* Fm-3m SrF2(111) on F-43m SiGe(110): ML-r2SCAN+rVV10 with HSE06 band edges valence band step from SiGe to SrF2 -6.15 eV
* amorphous GaSiSbSeS (atomic ratio Ga:Si:Sb:Se:S = 31:7:7:20:35): ML-HSE06 (remark: a learned potential made the glass) estimated bandgap without tail states 2.54 eV